Neural-network predictions (not simulated directly).

Calculations on amorphous Ge-Se-Si-Sb (36 at.% Se, 11 at.% Si and 10 at.% Sb, balance Ge) with ML-HSE06 (remark: a learned potential made the glass) yield an estimated band gap excluding tail states of 1.60 eV. With ML-r²SCAN, we obtain for W3TiLiSi8N16 (11-20) [P-6m2] an E_surf of 2.65 J/m2. With ML-r²SCAN, we obtain for the (010) surface plane of tin iridium antimonide (SnIrSb2) [Cmcm] an E_vac − EF of 4.51 eV. Calculations on the ZnSe/Al0.5Ga0.5As heterojunction on a (001) GaAs substrate with ML-HSE06 + SOC (remark: this method failed a lab check) yield a band offset CBM(second layer) − CBM(first layer) of 0.36 eV. With ML-r²SCAN+rVV10, we obtain for 1L-MoS2 in contact with Fe(110) a work per unit area to rigidly separate the interface of 1.63 J/m2. With ML-r²SCAN, we obtain for the (101) surface plane of palladium monoselenide (PdSe) [P42/mmc] an ionization energy of 5.51 eV. Calculations on calcium gadolinium vanadium oxide (CaGdVO5) [P21/c] with ML-HSE06 yield an estimated bandgap of 4.54 eV. With ML-r²SCAN+rVV10, we obtain for a K(110) coating on Li3PO4(110) (remark: this method failed a lab check) a work of separation W_sep of 0.20 J/m2. With ML-r²SCAN+rVV10 with HSE06 band edges, we obtain for a Bi(0001) coating on PbF2(110) a Schottky barrier height for electrons of 2.53 eV. Calculations on TeSO4 [C2] with ML-HSE06 (remark: without LO-TO splitting) yield a highest optical phonon frequency at Γ of 1054 1/cm. Calculations on the (10-12) surface of Mn8IrAu [P63mc] with ML-r²SCAN yield an E_surf of 1.70 J/m2. With ML-r²SCAN+rVV10 with HSE06 band edges, we obtain for the C2/c Y2SiO5(10-1)/P63/mmc TlInS2(0001) heterojunction a band offset VBM(film) − VBM(substrate) of -3.31 eV.